These notes report only estimates from a machine-learned model of what the named methods would give, not calculations or measurements. Some random noise has been added.

Property: segregation energy per atom (most stable interface position minus a position inside the semiconductor); system: AuCu on Ge(110) with a single Co interstitial at the interface (remark: an idealized interface); ML-estimated DFT (r2SCAN) value: -1.2 eV.
Method: ML-estimated DFT (r2SCAN); property: segregation energy (negative when the best interface site is more stable than a site inside the semiconductor); structure: the Pt interstitial where PdIn (CsCl type) meets Ge(001) (remark: an idealized interface); value: -2.05 eV.
Within ML-estimated DFT (r2SCAN), the segregation energy (minimum dopant energy over interface sites minus its energy within the semiconductor) for O at an interstitial site at the buried interface of Yb3Si5 (AlB2 type with ordered vacancies)-covered SiGe(001) (remark: an idealized interface) comes to about -1.64 eV.
Evaluating the segregation energy (dopant energy at the best interface site minus that inside the semiconductor) for an interstitial Zn atom at the Y3Si5/SiGe(110) interface (remark: an idealized interface) with ML-estimated DFT (r2SCAN) gives -2.5 eV.
System: the Fe_i defect at the interface of Pd5In3 on Si(111) (remark: an idealized interface); functional: ML-estimated DFT (r2SCAN); segregation energy per dopant atom: -1.1 eV.
